Rough figures, taken from calculations and perturbed at random

approximate DFT-HSE06 predicts that a Ca substitutional on Al complexed with a C substitutional on O in alpha-alumina in R-3c, No. 167 (remark: C_O–Ca_Al(-3) has rearranged away from the named sites) has a transition level below conduction band (-2/-3) of 3.28 eV.
approximate DFT-HSE06 gives a H interstitial defect complexed with the Mo vacancy in molybdenite (molybdenum disulfide) in P6_3/mmc, No. 194 a transition level below conduction band (0/-1) of 0.96 eV.
approximate DFT-HSE06 gives the O vacancy complexed with a C substitutional on O in low quartz (silica) (remark: C_O–v_O(+2) has rearranged away from the named sites; the host may rearrange around C_O–v_O(+2); a lower state of C_O–v_O(+2) may be missing; C_O–v_O(+2) may not be converged; C_O–v_O(+1) has rearranged away from the named sites) a transition level below conduction band (+2/+1) of 6.66 eV.
approximate DFT-HSE06 predicts that the Ti vacancy complexed with a Nb substitutional on Ti in tetragonal strontium titanate in I4/mcm, No. 140 (remark: sensitive to the host's soft mode; the perfect host can distort, which the reference lacks; the host may rearrange around Nb_Ti–v_Ti(+1); Nb_Ti–v_Ti can rearrange into a lower defect) has a transition level below conduction band (+1/-3) of 1.95 eV.
approximate DFT-HSE06 gives B on Si's site next to a vacancy of Si in 4H-SiC in P63mc (remark: B_Si–v_Si(-4) may not be converged; B_Si–v_Si can rearrange into a lower defect) a transition level below conduction band (-3/-4) of 0.44 eV.
approximate DFT-HSE06 gives Cu on Ga's site next to N on As's site in zinc-blende GaAs in F-43m a transition level below conduction band (0/-1) of 1.58 eV.
approximate DFT-HSE06 gives interstitial N complexed with a Ga substitutional on Al in wurtzite aluminum nitride a transition level below conduction band (-1/-3) of 0.7 eV.
approximate DFT-HSE06 predicts that substitutional S complexed with substitutional In in diamond-cubic germanium in Fd-3m, No. 227 has a transition level below conduction band (+1/0) of -0.04 eV.